{"formula": "Cs2Ni3S4", "sg": "P63/mmc", "case": "H_i center, optimal growth conditions for forming the defect", "xc": "ML-r²SCAN+rVV10 with HSE06 band edges", "remark": "further charges may be stable", "defect formation energy at mid-gap [eV]": 1.56}
{"formula": "1L-MoSSe (Se side down) supported on VSe2", "xc": "ML-r²SCAN+rVV10", "work of separation without relaxation [J m⁻²]": 0.32}